Formula  Symmetry  System  Functional  Remark  Result
magnesium selenate  P-1  -  ML-r²SCAN  -  mean linear thermal expansion at 300 K 12.3 ppm/K
Cu2FeSiTe4  I-42m  phosphorus incorporated on the silicon sublattice  ML-r2SCAN+rVV10 with HSE06 band edges  further charges may be stable  transition level above valence band (+1/0) 0.43 eV
V4H2Cl2N4O2  P321  -  ML-r2SCAN+rVV10  -  mean electron effective mass 2.38 m_e
bilayer Ta2O5  -  -  ML-r2SCAN+rVV10  this method failed a lab check  work of separation 0.434 J/m²